Crystal	Space group	Functional	Remark	Result
InP0.8125Sb0.1875/InAs0.125P0.875 on InP(001)	-	ML-HSE06 + spin-orbit coupling	this method failed a lab check	E_v(first layer) - E_v(second layer) 0.4 eV
Ge₀.₇₅Si₀.₂₅/Ge₀.₂₅Si₀.₇₅ interface on Ge(110)	-	ML-HSE06 + spin-orbit coupling	this method failed a lab check	E_v(first layer) - E_v(second layer) 0.3 eV
Mn5GeO12	Cmmm	ML-r2SCAN+U	-	estimated VBM–CBM gap 0.7 eV
Ag₂Ir₃(2 1 0)	P4/m	ML-r2SCAN	-	E_surf 1.7 J m-2